{"formula": "CoAl(110)–O-ended delafossite-type PtCoO₂(01−11) interface", "xc": "ML-r²SCAN+rVV10", "remark": "this method failed a lab check", "W_sep [J/m²]": 2.87}
{"formula": "TiAl(101) on ZrC(110) (rock salt structure)", "xc": "ML-r²SCAN+rVV10", "remark": "this method failed a lab check", "W_sep [J/m²]": 4.28}
{"formula": "Pt(111) on Na2O(110) (antifluorite structure)", "xc": "ML-r²SCAN+rVV10", "remark": "this method failed a lab check", "W_sep [J/m²]": 1.37}
{"formula": "Sb(0001)–Sr-ended orthorhombic perovskite-type SrHfO₃(010) interface", "xc": "ML-r²SCAN+rVV10", "remark": "this method failed a lab check", "W_sep [J/m²]": 0.36}
{"formula": "TiAl(101)–B-type pentoxide-type Ta₂O₅(110) interface", "xc": "ML-r²SCAN+rVV10", "remark": "this method failed a lab check", "W_sep [J/m²]": 1.73}
{"formula": "Ru(0001)–N-ended ε-Fe2N-type Ta₂N(−12−11) interface", "xc": "ML-r²SCAN+rVV10", "remark": "this method failed a lab check", "W_sep [J/m²]": 4.18}
{"formula": "Sb(0001)–Sr-ended orthorhombic perovskite-type SrSnO₃(010) interface", "xc": "ML-r²SCAN+rVV10", "remark": "this method failed a lab check", "W_sep [J/m²]": 0.36}
{"formula": "Pt(111)–molybdenum disilicide-type MoSi₂(101) interface", "xc": "ML-r²SCAN+rVV10", "remark": "this method failed a lab check", "W_sep [J/m²]": 4.50}
{"formula": "Ni(001)–Ti-ended Mn5Si3-type Ti₅Si₃(0001) interface", "xc": "ML-r²SCAN+rVV10", "remark": "this method failed a lab check", "W_sep [J/m²]": 4.45}
{"formula": "AgMg(110)–Ga₂O₃(0001) (corundum type) interface", "xc": "ML-r²SCAN+rVV10", "remark": "this method failed a lab check", "W_sep [J/m²]": 1.77}
{"formula": "Cu(111)–Ti-ended 312 MAX-type Ti₃SiC₂(0001) interface", "xc": "ML-r²SCAN+rVV10", "remark": "this method failed a lab check", "W_sep [J/m²]": 4.22}
{"formula": "CuZn(110)–spinel-type MgAl₂O₄(001) interface", "xc": "ML-r²SCAN+rVV10", "remark": "this method failed a lab check", "W_sep [J/m²]": 0.58}